{"compound": "Cu6Tb2La", "space_group": "P6/mmm", "method": "ML-r2SCAN", "average sound velocity [km/s]": 1.71}
{"compound": "RbPO3", "space_group": "Pbcm", "method": "ML-r2SCAN", "average sound velocity [km/s]": 2.27}
{"compound": "CaGaAu", "space_group": "P-6m2", "method": "ML-r2SCAN", "average sound velocity [km/s]": 2.15}
{"compound": "Cu5ScLa4", "space_group": "P4/mmm", "method": "ML-r2SCAN", "average sound velocity [km/s]": 2.04}